# Output of a DFT surrogate for materials that may not exist (not calculations)

[ML-DFT (r2SCAN)] C15H14N2O2 (space group Pc, No. 7): r2SCAN band gap without spin-orbit coupling = 2.4 eV
[ML-DFT (r2SCAN)] OAlB (space group Cmcm): plasma frequency along the direction where it is highest = 5.6 eV
[ML-DFT (r2SCAN)] Ca4VGa6Si3 (calcium vanadium gallium silicide) (space group I4/mcm, No. 140): ε_2^inter(3 eV) = 18
[ML-DFT (r2SCAN)] zinc metasilicate (space group I4/mcm, No. 140): ab-plane effective electron mass = 0.4 m_e